Machine-learning estimates, not calculations

* α-Al2O3, substitutional Ta on the Al site in the first coordination shell of one C atom in place of a host O atom: ML-HSE06 binding energy associated with C_O(+2) + Ta_Al(+2) → C_O–Ta_Al(+4) -0.79 eV
* silicon, S at a site normally held by Si next to a single Ag atom replacing Si: ML-HSE06 binding energy associated with Ag_Si(0) + S_Si(+1) → Ag_Si–S_Si(+1) 1.94 eV
* wurtzite AlN, C-on-N substitution immediately neighbouring In substituting for Al: estimated HSE06 fixed-charge binding energy (q = +1) 0.32 eV
* cubic CdTe, Zn_Cd-H_i pair: ML-HSE06 binding energy of the -1 complex 0.12 eV